ML-r2SCAN meta-GGA predicts that Ga2Si3As5Pt5(120) (Pmn21) has a γ_surf of 1.13 J/m^2.
ML-r2SCAN meta-GGA gives CrBiO3(010) (Pcca) a γ_surf of 0.81 J/m^2.
ML-r2SCAN meta-GGA gives the (211) surface of V2Cr3 (I4/mmm) a γ_surf of 2.73 J/m^2.
ML-r2SCAN meta-GGA gives Hg2CdPI3(20-21) (P312) a γ_surf of 0.14 J/m^2.
ML-r2SCAN meta-GGA predicts that Ag4SiO4(150) (P42/n) has a γ_surf of 0.62 J/m^2.
ML-r2SCAN meta-GGA gives the (100) surface of Ni3CdN (Pm-3m) a γ_surf of 1.47 J/m^2.
ML-r2SCAN meta-GGA gives the (001) surface of LaY2MgSiGe2 (Pnma) a γ_surf of 1.01 J/m^2.
ML-r2SCAN meta-GGA gives Au3Y2Si(113) (Pmm2) a γ_surf of 1.11 J/m^2.
ML-DFT (PBEsol) predicts that the (01-18) surface of Mg2VCu3 (R-3m) has a γ_surf of 1.67 J/m^2.
ML-r2SCAN meta-GGA gives the (101) surface of V2IrH (I-4m2) a γ_surf of 2.55 J/m^2.
ML-r²SCAN+U+rVV10 gives spinel In2NiO4(111) a γ_surf of 1.72 J/m^2.
ML-r²SCAN+rVV10 gives Tl4CdSnTe2Mo(01-12) (R-3m) a γ_surf of 0.42 J/m^2.
ML-r²SCAN+rVV10 gives the (112) surface of Rb2NiBr4 (P4/mmm) a γ_surf of 0.23 J/m^2.
ML-r2SCAN meta-GGA predicts that the (221) surface of Hf3Bi (Pm-3n) has a γ_surf of 1.38 J/m^2.
ML-r2SCAN meta-GGA predicts that SnCa2O4(021) (Pmc21) has a γ_surf of 1.23 J/m^2.
ML-r2SCAN meta-GGA gives SnAu6Cu(112) (P4/mmm) a γ_surf of 0.76 J/m^2.
ML-r2SCAN meta-GGA gives Gd3SbO3(100) (C2/m) a γ_surf of 0.83 J/m^2.
ML-r2SCAN meta-GGA gives Al2V2GeRu2C(101) (I-4m2) a γ_surf of 2.05 J/m^2.
ML-r2SCAN meta-GGA predicts that In4Ag2Ca3(20-1) (C2/m) has a γ_surf of 0.71 J/m^2.
ML-r2SCAN meta-GGA predicts that Bi2Fe4Ga2Ti2Ca(100) (P-4) has a γ_surf of 1.07 J/m^2.
ML-r2SCAN meta-GGA gives the (100) surface of K4Rb2Cr3O12 (P-1) a γ_surf of 0.25 J/m^2.
ML-r2SCAN meta-GGA predicts that the (0001) surface of CaDy2MnO8 (P-31m) has a γ_surf of 0.63 J/m^2.
ML-r2SCAN meta-GGA gives OsScGd6Sr2O15(2-1-13) (R3) a γ_surf of 1.18 J/m^2.
ML-r2SCAN meta-GGA predicts that the (331) surface of Ca2MgMoH6 (Fm-3m) has a γ_surf of 0.94 J/m^2.